Predictions of a model fitted to DFT for known or invented materials (not calculations).

| Compound | Space group | Functional | Effective mass of a hole (m*_h) [m_e] |
|---|---|---|---|
| BaLuCo4O7 | Cc | ML-r²SCAN+U | 7.3 |
| AgScTeO | Cm | ML-DFT-r2SCAN | 0.44 |
| Ba9CaFePd2Se9 | P-6m2 | ML-r²SCAN+rVV10 | 2.72 |
| Ca6Mg7H26 | C2/m | ML-DFT-r2SCAN | 1.50 |
| V16Mo16O87Te | Cm | ML-r²SCAN+rVV10 | 3.5 |
| V2As24O41 | P222 | ML-DFT-r2SCAN | 5.5 |
| Co2FeOsO6 | R3 | ML-r²SCAN+U | 3.3 |
| CsLiHgO2 | C2/m | ML-DFT-r2SCAN | 3.4 |
| Th3PN3 | R-3 | ML-DFT-r2SCAN | 1.59 |
| Ga2Ru2O7 | R3c | ML-DFT-r2SCAN | 3.5 |
| Cs2Ag2ZrS4 | C222 | ML-r²SCAN+rVV10 | 1.21 |
| RbGaAs2O7 | P-1 | ML-DFT-r2SCAN | 7.9 |